Approximate values from a learned model (not simulated directly):

Calculations on the hexagonal Co(0001)/Zr$_{3}$GeO$_{8}$(101) contact with ML-r2SCAN+rVV10 with HSE06 band edges (remark: this method failed a lab check) yield an electron barrier height of 2.05 eV. With ML-r2SCAN+rVV10, we obtain for Pb(001) on YTaO4(010) (M′-fergusonite structure) (remark: this method failed a lab check) a work of separation (WoS) of 0.33 J/m^2. Calculations on amorphous Se49Zn38Sn13 oxide with ML-r2SCAN+rVV10 (remark: a learned potential made the glass) yield a density ρ of 4.89 g/cc. With ML-r2SCAN+rVV10, we obtain for NaF(100)/MoO$_{3}$(100) (remark: this method failed a lab check) a work of interfacial separation of 0.17 J/m^2. Calculations on Mn2Ag3Au2 (space group C2/m) with ML-DFT-r2SCAN yield a predicted band gap E$_{g}$ of 0.00 eV. With ML-r2SCAN+rVV10, we obtain for the Au(100)/single-layer antimonene contact an ideal work of separation (unrelaxed) of 1.07 J/m^2. With ML-DFT-r2SCAN, we obtain for Co$_{6}$AuLa (space group No. 200) a G-modulus of 38.9 GPa. Calculations on Ag$_{2}$PSe$_{5}$ (space group No. 1) with ML-r2SCAN+rVV10 yield an enthalpy of formation of -0.04 eV per atom.